Values estimated by a neural network for known or invented materials:

- tetragonal SrY2In3(113) (No. 123): an ML model of the study of adsorption in HSE06 (starting from r²SCAN's structures) sulfur adsorption energy calculated with the HSE06 hybrid functional -2.88 eV
- Sc3Sn2In3 (P-62m), (10-10) surface: ML-RPBE RPBE adsorption energy of C 2.32 eV
- trigonal CaPtMoO6(0001) (No. 149): ML-RPBE RPBE adsorption energy of N 2.87 eV
- monoclinic Pt3BBi(001) (No. 12): ML-r2SCAN E_ads of H2O (r2SCAN) -0.28 eV
- tetragonal CdLa2Se4(100) (No. 122): ML-r2SCAN E_ads of CO (r2SCAN) -0.51 eV
- rhombohedral La2N(10-17) (No. 166): an ML model of the study of adsorption in HSE06 (starting from r²SCAN's structures) oxygen adsorption energy calculated with the HSE06 hybrid functional -3.09 eV
- orthorhombic ErZrAs4(211) (No. 55): ML-RPBE RPBE adsorption energy of H -0.23 eV
- monoclinic Sc2V4Fe3C3(100) (No. 15): an ML model of the study of adsorption in HSE06+D4 (starting from r²SCAN's structures) E_ads of CO (HSE06+D4) -3.11 eV